Calculated results with some random noise added

When the boron-vacancy pair (B_Ga–V_Ga) in zinc-blende gallium monoarsenide is calculated with approximate DFT-HSE06 (remark: B_Ga–v_Ga can rearrange into a lower defect), the triple acceptor level (2-/3-) below Ec is -0.2 eV.

We ran approximate DFT-HSE06 on the carbon-carbon pair (C_Al–C_O) in corundum (aluminum(III) oxide) (remark: a level of C_Al–C_O may be missing) and found that its transition level (1-/3-) below Ec is 2.14 eV.